Estimates, from a fitted model

Columns: ML-estimated band gap E_g [eV]; ML-estimated average atomic volume [Å³ per atom]
Cs0.05K0.95F, 10.37, 19.7
Hf0.97Bi0.03O2, 5.44, 11.5
Yb0.05Sr0.95I2, 4.79, 42
SrK4(GaO3)2, 4.20, 17.3
NdSbO4, 3.99, 13.5
YZnOSe, 2.79, 18.0
H9.8C14Cl0.2, 2.53, 10.0
Bi0.92Er0.08Cl3, 3.34, 28